orthorhombic Sr3Sc2O5Br2 (space group Fmmm) / ML-r2SCAN+rVV10 / hole mass: 1.83 m_e
MnSnWO6 (space group P-31c) / ML-r2SCAN+U / hole mass: 4.3 m_e
Ca2Sn2AsP3 (space group C2) / ML-HSE06 with spin-orbit coupling where it matters, averaged at 300 K, over all directions / mean hole mass in HSE06: 0.49 mₑ
trigonal SrHf(PO4)2 (space group P-3m1) / ML-r²SCAN / hole mass: 3.4 m_e
orthorhombic Sr3ZrF10 (space group Cmcm) / ML-r²SCAN / hole mass: 11.0 m_e
monoclinic RbTiTe2 (space group C2/c) / ML-r2SCAN+rVV10 / hole mass: 7.8 m_e
triclinic CoSb3(AsO4)6 (space group P1) / ML-r2SCAN+U / hole mass: 17.6 m_e
monoclinic CuVO4 (space group Cc) / ML-r2SCAN+rVV10 / hole mass: 2.74 m_e
V3P2Cl4O6 (space group C2/c) / ML-r2SCAN+U / hole mass: 28.5 m_e
Bi4As4O11S (space group Pc) / ML-r²SCAN / hole mass: 3.10 m_e
tetragonal KLiHgTe2 (space group I-4m2) / ML-r2SCAN+rVV10 / hole mass: 0.61 m_e
orthorhombic K2AuPO4 (space group Pmn21) / an ML model of a calculation of effective masses (r2SCAN on HSE06's structure, without spin-orbit coupling) / mean hole mass: 1.84 mₑ
rhombohedral ZnAlSbS (space group R3m), carriers: holes / ML-HSE06 with spin-orbit coupling where it matters, averaged at 300 K, over all directions / mean hole mass in HSE06: 0.33 mₑ
C12H17BrS4O (space group P-1) / ML-r2SCAN+rVV10 / hole mass: 8.8 m_e
orthorhombic C11H6Li2N6O (space group Ima2) / ML-r2SCAN+rVV10 / hole mass: 8.3 m_e
monoclinic Fr6HF5 (space group C2/m) / ML-r2SCAN+rVV10 / hole mass: 5.4 m_e
PbCd(BO3)2 (space group R-3) / an ML model of a calculation of effective masses (r2SCAN on HSE06's structure, without spin-orbit coupling) / mean hole mass: 1.96 mₑ
tetragonal K2OsO2Br4 (space group I4/mmm) / ML-r2SCAN+rVV10 / hole mass: 1.71 m_e
triclinic C15H13BrF2P2O3 (space group P-1) / ML-r2SCAN+rVV10 / hole mass: 10.7 m_e
Ba4Ca2VZn2Ge5O20 (space group P21/c) / ML-r²SCAN / hole mass: 38 m_e
orthorhombic V2SiO4 (space group Pmma) / ML-r²SCAN / hole mass: 7.3 m_e
orthorhombic NaAgMoO4 (space group Imma) / ML-r²SCAN / hole mass: 4.0 m_e
monoclinic AgZnInS3 (space group Cm) / ML-r²SCAN / hole mass: 0.81 m_e
triclinic C22H20N6NiS4 (space group P-1) / ML-r2SCAN+rVV10 / hole mass: 11.5 m_e
monoclinic Sr6AlCuN8F2 (space group P21/c) / ML-r²SCAN / hole mass: 2.93 m_e
tetragonal Ba2Sr3La5Co5O20 (space group I4mm) / ML-r2SCAN+U / hole mass: 1.85 m_e
cubic BaMgYBiO6 (space group F-43m) / ML-r²SCAN / hole mass: 2.25 m_e
hexagonal Ac6Si2Ag2Te7Se7 (space group P63) / ML-r2SCAN+rVV10 / hole mass: 0.99 m_e
orthorhombic Mg2CdV2O8 (space group Cmce) / ML-r²SCAN / hole mass: 3.10 m_e
SnGeSi2 (space group I-42d) / ML-r²SCAN / hole mass: 0.251 m_e
orthorhombic SrAl2Te4 (space group Cccm) / ML-r2SCAN+rVV10 / hole mass: 0.61 m_e
AgInSnS4 (space group I-4) / ML-r²SCAN / hole mass: 1.44 m_e